A machine-learned model estimated all of the following values to approximate the stated functional; they are not calculations or measurements. Some random noise has been added.

With exchange and correlation described by ML-HSE06, the neutral binding energy (referenced to the two isolated neutral defects, positive if pairing is favoured) for Sc occupying one Te site next to the Te vacancy in monolayer MoTe2 is about 0.1 eV.
With the ML-r2SCAN+rVV10 functional, the relaxed separation energy per unit area for Cu(111) on B-ended ZrB2(0001) (aluminium diboride structure) with H at a coverage of 1/4 ML where the two meet (remark: this method has passed no lab check, and failed one on pairs that react) works out to 2.6 J/m².
We consider the Sc_Zn substitutional defect immediately neighbouring the Al-on-Zn substitution in ZnS, for which the ML-HSE06 neutral-pair binding energy is 0.6 eV.
The ML-r2SCAN result for the best-site segregation energy of the Ir/Si(110) interface with an interstitial Nb atom (remark: an idealized interface) is -2.14 eV.
Applied to Sn on the Hf sublattice with interstitial vanadium as its nearest neighbour in HfSiO4 (I41/amd), ML-HSE06 gives the neutral complex binding energy as 1.5 eV.
The relaxed separation energy per unit area for Cu(111) bonded to RuO2(110) (rutile structure) with Mn at 7.7 atoms per nm² in between (remark: not checked against measurements), according to ML-r2SCAN, is about 1.83 J/m2.
Question: For ZrSiO4 (I41/amd) containing an empty Zr lattice site and F at a site normally held by O as nearest neighbours, what is the binding energy (cost of moving the two defects far apart, all species neutral) in ML-HSE06? Answer: 5.55 eV.
The ML-r2SCAN data give the work of separation after relaxation for the Ni(001)-on-delafossite-type PdCoO2(01-12) interface carrying S at a dose of 1.3e15 cm^-2 (remark: not checked against measurements) as 0.2 J/m².
ML-HSE06 puts the neutral-pair binding energy (positive when the pair is more stable than its separate neutral parts) for the Sc_i defect immediately neighbouring C substituting for Ge in rutile GeO2 at 3.6 eV.
In the ML-HSE06 description of a single Ge atom replacing C as a nearest neighbour of substitutional Li on the C site in diamond, the neutral complex binding energy is 4.0 eV.
With ML-HSE06, the binding energy (cost of moving the two defects far apart, all species neutral) for the nearest-neighbour configuration of Ag at an interstitial site and interstitial Ru in Ge is 1.00 eV.
Q: What is the ML-r2SCAN interface segregation energy (lowest-energy interface site minus semiconductor bulk site) for the Zr interstitial located at the Si(111)/Cr (bcc) boundary (remark: an idealized interface)? A: -3.31 eV.
The value we adopt for the ML-HSE06 neutral-interstitial binding energy of the Ag interstitial attached to a single Mg2V defect in Ge is 2.4 eV.
The ML-r2SCAN result for the segregation energy (negative when the best interface site is more stable than a site inside the semiconductor) of interstitial Sc at the boundary between Si(001) and a film of NbB (remark: an idealized interface) is about -3.4 eV.
Going by ML-r2SCAN, the relaxed film-substrate work of separation for the Ru(0001)/delafossite-type PdCoO2(01-12) boundary decorated with 2/3 ML of O (remark: not checked against measurements) should be 0.40 J/m².
ML-HSE06 predicts the sequential binding energy (energy with which the preformed neutral cluster holds one further neutral interstitial) for a vacancy whose nearest neighbours include three C in Si (Fd-3m) with a single H interstitial attached to be about 3.2 eV.
[ML-r2SCAN] The work of separation after relaxation for Cu3Au(111) on SrO(001) (rock salt structure) with B impurities at 1.1e15 cm⁻² trapped beneath the film (remark: not checked against measurements) is about 1.4 J/m2.
Density functional theory with ML-HSE06 puts the pair binding energy (neutral charge states, negative if unbound) for the Cr interstitial and a single Sc interstitial side by side in monoclinic HfO2 at 0.2 eV.
